# Approximate values from a learned model (not simulated directly)

With an ML model of a dielectric-dependent hybrid + SOC, we obtain for the LaAl₀.₂₅In₀.₇₅O₃/Ba₀.₅Sr₀.₅TiO₃ interface, (001) orientation, at the in-plane lattice constant of Ba₀.₅Sr₀.₅TiO₃ (remark: this method failed a lab check) a barrier height for holes going from LaAl₀.₂₅In₀.₇₅O₃ to Ba₀.₅Sr₀.₅TiO₃ of -0.10 eV.
With ML-r2SCAN with hybrid band edges, we obtain for the Al₀.₇Zr₀.₃O₀.₆₆N₀.₆₆/GaN insulator-semiconductor interface (remark: a learned potential made the glass; this method failed a lab check) a conduction band discontinuity (Al₀.₇Zr₀.₃O₀.₆₆N₀.₆₆ relative to GaN) of 1.15 eV.